Estimated by a model fitted to DFT

At the ML-HSE06 level, a vanadium interstitial neighboring carbon on the oxygen site in wurtzite OZn (remark: shallow levels aren't counted) shows a transition level above valence band (+3/+2) of 0.38 eV.